compound, space group, case, functional, result
C12H19NO6, P2_1, -, ML-r²SCAN, E_form -0.38 eV atom⁻¹
monolayer SnO on Co(10-10), -, -, ML-r²SCAN+rVV10, unrelaxed work of separation W_sep 1.62 J/m^2
α-CaF2, -, at 300 K, ML-r²SCAN, isotopically pure lattice thermal conductivity 10.5 W/(m·K)
ZnFeS2, P-4m2, "Zn_i migration, ion charge: 2, path: the easiest", ML-r²SCAN+rVV10 on a learned potential's paths, migration energy 0.50 eV